Estimates, from a fitted model

For each compound: ML-estimated θ_D [K]; ML-estimated thermal conductivity [W m⁻¹ K⁻¹]; ML-estimated mean atomic volume [Å³/atom]; ML-estimated formation enthalpy per atom [eV per atom]; ML-estimated Young's modulus [GPa]
Cd₂Ge₃S | 224 1.37 22.8 -0.16 61
Nb₀.₉₄Ir₀.₀₆B₂ | 821 72 8.99 -0.72 528
Re₃Ge₆.₈₇Ga₀.₁₃ | 427 13.5 15.47 -0.04 268
Tb₀.₀₆Eu₁.₉₄Ge₂O₇ | 390 4.07 13.47 -2.74 141
HgMgTe2O7 | 329 2.15 13.02 -1.41 121
Ru₃Si₂Sm | 425 15.4 15.85 -0.72 239
MgPt₀.₆₂₅Pd₀.₆₂₅Sb (F-43m) | 254 27.9 19.38 -0.72 99
Ag₂MgSe₄Sn | 179 0.67 26.7 -0.56 36.7
CeZn₁.₈Ag₀.₂ | 236 4.43 21.9 -0.38 77
CdGeSr | 246 1.67 26.1 -0.49 74
Nb₃Pt₇ (I-43m) | 300 23.5 15.65 -0.62 282
Sn23B50 | 510 52 12.53 0.08 212
In₂LiRu₃ | 308 22.0 15.77 -0.03 161
Mn₀.₂₅Hg₀.₇₅Te | 136 0.87 32.2 -0.26 37.1
CoGdIn | 248 7.7 20.7 -0.38 100
Pd₆RuTe₂ | 194 6.2 16.18 -0.22 88